Estimates for ideal, clean interfaces

{"compound": "monoclinic Gd3BiO3(100) on orthorhombic InS(100)", "method": "surrogate r²SCAN+rVV10", "work of separation [J/m²]": 1.3}
{"compound": "P63/mmc Co(0001) on Pnma BaCu2Se2(001)", "method": "surrogate r²SCAN+rVV10", "remark": "this method failed a lab check: work of separation", "work of separation [J/m²]": 2.1}
{"compound": "cubic MgAu(111) on orthorhombic Ag3Sn(100)", "method": "surrogate r²SCAN+rVV10", "work of separation [J/m²]": 1.7}
{"compound": "Cu(111) on BaO-ended BaTiO3(001) (cubic perovskite structure)", "method": "surrogate r²SCAN+rVV10", "remark": "this method failed a lab check: a work of adhesion's change between two substrates", "work of separation [J/m²]": 0.7}
{"compound": "I4/mmm TaNi2(110) on I4/mmm OsAl2(001)", "method": "surrogate r²SCAN+rVV10", "remark": "this method failed a lab check: work of separation", "work of separation [J/m²]": 3.8}
{"compound": "trigonal Mg3Sb2(0001) on tetragonal BaTe3(101)", "method": "surrogate r²SCAN+rVV10", "work of separation [J/m²]": 0.8}
{"compound": "D019 Ti3Al(0001) on foordite SnNb2O6(100)", "method": "surrogate r²SCAN+rVV10", "remark": "this method failed a lab check: work of separation", "work of separation [J/m²]": 1.7}
{"compound": "Ti2N(111) covered by Be(0001)", "method": "surrogate r²SCAN+rVV10", "remark": "this method has passed no lab check, and failed one on pairs that react", "work of separation [J/m²]": 2.9}
{"compound": "P63/mmc Zr(0001) on P4/nmm BiOF(001)", "method": "surrogate r²SCAN+rVV10", "remark": "this method failed a lab check: work of separation", "work of separation [J/m²]": 2.7}
{"compound": "P21/m Ta2Se3(10-1) on P42/mmc PtS(101)", "method": "surrogate r²SCAN+rVV10", "remark": "this method failed a lab check: work of separation", "work of separation [J/m²]": 0.6}
{"compound": "Fe(110) on SrO(001) (rock salt structure)", "method": "surrogate r²SCAN+rVV10", "remark": "this method failed a lab check: a work of adhesion's change between two substrates", "work of separation [J/m²]": 1.1}
{"compound": "wolframite-type InNbO4(110) on cubic BeSe(110)", "method": "surrogate r²SCAN+rVV10", "work of separation [J/m²]": 1.5}
{"compound": "Pmmn Cu3Ge(001) on P-6m2 MoC(11-20)", "method": "surrogate r²SCAN+rVV10", "work of separation [J/m²]": 3.2}
{"compound": "H-phase Ti2AlN(0001) on trigonal ZrS2(0001)", "method": "surrogate r²SCAN+rVV10", "remark": "this method failed a lab check: work of separation", "work of separation [J/m²]": 2.6}
{"compound": "Pm-3m HoTl(110) on Ima2 Ca2Ga2O5(010)", "method": "surrogate r²SCAN+rVV10", "remark": "this method failed a lab check: work of separation", "work of separation [J/m²]": 2.5}
{"compound": "cubic CoO(100) on antiferroelectric PbZrO3(001)", "method": "surrogate r²SCAN+rVV10", "work of separation [J/m²]": 2.2}
{"compound": "Cmcm Hf3AlN(010) on I41/amd Sn(110)", "method": "surrogate r²SCAN+rVV10", "work of separation [J/m²]": 2.9}
{"compound": "3C-Ag(111) on hexagonal Ta3AlC2(0001)", "method": "surrogate r²SCAN+rVV10", "work of separation [J/m²]": 3.2}
{"compound": "cubic Mo3Ga(100) on cubic La(111)", "method": "surrogate r²SCAN+rVV10", "work of separation [J/m²]": 3.2}
{"compound": "Pbcn FeAl3Si2(110) on I4/mcm TiSb2(112)", "method": "surrogate r²SCAN+rVV10", "work of separation [J/m²]": 1.7}
{"compound": "cubic YSb(100) on hexagonal MoTe2(0001)", "method": "surrogate r²SCAN+rVV10", "remark": "this method failed a lab check: work of separation", "work of separation [J/m²]": 0.4}
{"compound": "Pd(001) on YAlO3(010) (orthorhombic perovskite structure)", "method": "surrogate r²SCAN+rVV10", "remark": "this method failed a lab check: a work of adhesion's change between two substrates", "work of separation [J/m²]": 2.1}
{"compound": "cubic Fe4N(100) on tetragonal Bi2OS2(001)", "method": "surrogate r²SCAN+rVV10", "remark": "this method failed a lab check: work of separation", "work of separation [J/m²]": 2.6}
{"compound": "monoclinic Pd5B2(100) on cubic Pd3Sn(111)", "method": "surrogate r²SCAN+rVV10", "work of separation [J/m²]": 2.9}
{"compound": "rhombohedral MoB2(01-12) on orthorhombic MoGe2(001)", "method": "surrogate r²SCAN+rVV10", "work of separation [J/m²]": 3.4}
{"compound": "B32 LiGa(110) on trigonal BaMg2Bi2(0001)", "method": "surrogate r²SCAN+rVV10", "remark": "this method failed a lab check: work of separation", "work of separation [J/m²]": 0.9}
{"compound": "Fm-3m SnTe(111) on P-3m1 TiS2(0001)", "method": "surrogate r²SCAN+rVV10", "work of separation [J/m²]": 0.5}
{"compound": "HfSiO4(101) covered by Co(0001)", "method": "surrogate r²SCAN+rVV10", "remark": "this method failed a lab check: a work of adhesion's change between two substrates", "work of separation [J/m²]": 1.3}
{"compound": "hexagonal Hf2S(0001) on monoclinic SrBiO3(010)", "method": "surrogate r²SCAN+rVV10", "remark": "this method failed a lab check: work of separation", "work of separation [J/m²]": 5.6}
{"compound": "t-ZrO2(101) on orthorhombic ZnCl2(100)", "method": "surrogate r²SCAN+rVV10", "work of separation [J/m²]": 1}
{"compound": "tetragonal TiH2(101) on tetragonal Sn(100)", "method": "surrogate r²SCAN+rVV10", "work of separation [J/m²]": 1.3}
{"compound": "Pm-3m Ti3InN(100) on Fd-3m Fe3O4(100)", "method": "surrogate r²SCAN+rVV10", "work of separation [J/m²]": 4.4}